| crystal | space group | method | bulk modulus (K) [GPa] |
|---|---|---|---|
| Cr₄AuGaN₂ | P6̄m2 | ML-r2SCAN | 150 |
| Ga₃CoW₃C | P1 | ML-r2SCAN | 207 |